# Values estimated by a neural network for possibly hypothetical materials

- trigonal Ga₄Ho₃Eu₃Si₂Ge₆ (space group P3̄m1, trigonal): ML-DFT-r2SCAN shear modulus 48.0 GPa
- Sb (0001)/monolayer SnSe₂ junction: ML-r2SCAN+rVV10 unrelaxed work of separation 0.30 J/m²
- monoclinic VCuSi₃N₅ (space group Cm, monoclinic): ML-DFT-r2SCAN estimated band gap 0.10 eV
- Zr (space group P63/mmc), dilute Ge solute: ML-DFT-r2SCAN heat of solution from its element -1.07 eV
- orthorhombic RbFrS (space group Pnma, orthorhombic): ML-r2SCAN+rVV10, without spin-orbit coupling, averaged at 300 K, over all directions mean hole mass 2.43 mₑ
- orthorhombic ThZnO₃ (space group Pnma, orthorhombic), (301) surface: ML-DFT-r2SCAN ionization energy 5.75 eV
- amorphous HfO₂/crystalline Nb₃Pt interface: ML-DFT-r2SCAN (remark: a learned potential made the glass; this method failed a lab check) effective work function 3.91 eV
- orthorhombic Rh₄Pd₃Cu₆ZnSr₃ (space group Pmmn, orthorhombic): ML-DFT-r2SCAN plasma frequency 2.92 eV
- CaLaSbSe (space group P63mc), (10-10) surface: ML-r2SCAN+rVV10 surface energy 0.79 J/m2
- (Na,Po)O_x-inserted amorphous SiO₂/HfO₂ (inserted cations: 75% Na, 25% Po): ML-DFT-r2SCAN (remark: a learned potential made the glass; this method failed a lab check; the HfO2 is largely crystalline) threshold shift -1.485 V
- glassy SiH (atomic ratio Si:H = 81:19, 1.901 g/cm3): ML-r2SCAN+rVV10 (remark: a learned potential made the glass) formation energy 0.25 eV/atom
- tetragonal Mo₆TaTi (space group P4/mmm, tetragonal): ML-DFT-r2SCAN plasma frequency 7.13 eV
- amorphous SiO2/HfO2 with an oxide layer of 75% La and 25% Th: ML-DFT-r2SCAN (remark: a learned potential made the glass; this method failed a lab check; the HfO2 is largely crystalline) threshold shift -0.577 V
- orthorhombic Sr₃BSb₃ (space group Cmce, orthorhombic): ML-r2SCAN+rVV10 hole mass 0.48 m_e
- Nb₆C₅/6H-SiC (0001) stack: ML-r2SCAN with HSE06 band edges (remark: this method failed a lab check) electron barrier 0.22 eV
- F-43m ZnS(110) on I4/mcm Ba3SiO5(112): ML-r2SCAN+rVV10 (remark: this method failed a lab check) work of separation 0.55 J/m²